formula & symmetry & system & theory & remark & estimated gap at face [eV] \\
\hline
SrLa2Nb2WO12 (110) surface & C2/c, No. 15 & - & ML-DFT-r2SCAN & - & 3.84 \\
SnMoO4 & Pnma & (001) surface & ML-DFT-r2SCAN & - & 2.37 \\
Cu2PbGeS4 (010) surface & Pmn2_1, No. 31 & - & ML-DFT-r2SCAN & - & 1.11 \\
silicon(IV) fluoride (SiF4) & Fdd2, No. 43 & (110) surface & ML-DFT-r2SCAN & - & 7.25 \\
BaBiS2F & P4/nmm & (100) surface & ML-r²SCAN+rVV10 & - & 0.88 \\
ThV2Ga2TeO13 (110) surface & Pmm2, No. 25 & - & ML-r²SCAN+U & - & 2.29 \\
Ba2GeS5 (010) surface & P2_12_12, No. 18 & - & ML-DFT-r2SCAN & - & 1.66 \\
Li6Ti2O7 (120) surface & P-1, No. 2 & - & ML-DFT-r2SCAN & - & 3.26 \\
ZnErBO4 (121) surface & Pnma, No. 62 & - & ML-DFT-r2SCAN & 4f levels left out & 3.64 \\
CsInGeCl6 (0001) surface & P312, No. 149 & - & ML-r²SCAN+rVV10 & - & 3.44 \\
TiSnCl6 (010) surface & P2/c, No. 13 & - & ML-r²SCAN+rVV10 & - & 1.62 \\
K2LiSbCl6 (110) surface & Fm-3m, No. 225 & - & ML-r²SCAN+rVV10 & - & 3.11 \\